Estimates, from a fitted model

For each compound: ML-estimated Debye θ [K]; ML-estimated hardness [GPa]; ML-estimated thermal conductivity [W/(m K)]; ML-estimated enthalpy of formation [eV/atom]; ML-estimated Young's modulus [GPa]
Eu3Si2Ag4P6 | 260 3.82 1.77 -0.72 91
PrPtAs (F-43m) | 240 4.16 6.6 -1.30 114
C0.25Ge0.75O2 | 390 6.4 5.6 -1.81 72
TiNbTaO3 | 490 12.7 13.3 -2.45 294
Cs2RhC2 (P-3m1, no. 164) | 170 2.34 2.04 -0.02 33.9
Se7Ag3 | 170 1.08 0.67 -0.05 32.4
Ta9Sn2B6Pd6 | 330 12.5 13.2 -0.54 276
CsCuF3 | 230 2.09 1.28 -2.37 43.5